Surrogate-model predictions

Q: What does estimated r2SCAN+rVV10 give for Pnnm RuSb2(010) on Pm-3m Ca3SnO(110)?
A: The ideal work of separation is 1.4 J/m².

Task: estimate the estimated r2SCAN+rVV10 result for Im-3m Na(110) on Cmcm YGe(111).
Answer: ideal work of separation 0.8 J/m²

Q: What does estimated r2SCAN+rVV10 give for LaInO3 (100) with an AgMg (110) overlayer (remark: this method failed a lab check: a work of adhesion's change between two substrates)?
A: The ideal work of separation is 1.6 J/m².

Task: estimate the estimated r2SCAN+rVV10 result for In(101) on Sn-ended CaSnO3(010) (orthorhombic perovskite structure) (remark: this method failed a lab check: a work of adhesion's change between two substrates).
Answer: ideal work of separation 1.1 J/m²